A fitted model's guesses:

We ran ML-r2SCAN+rVV10 on triclinic Sr₈P₂ON₈(011) surface (P1̄, triclinic) and found that its surface energy σ is 1.0 J/m2.
We ran ML-DFT-r2SCAN on orthorhombic ordered CdTe₀.₂₅S₀.₇₅(010) surface (Pmm2, orthorhombic) and found that its surface energy σ is 0.4 J/m2.
We ran ML-DFT-r2SCAN on monoclinic LiNb₃O₈(111̄) surface (C2/c, monoclinic) and found that its surface energy σ is 0.9 J/m2.
When the (001) surface of LiAlO2 (P41212) is calculated with ML-r2SCAN+rVV10, the surface energy σ is 1.7 J/m2.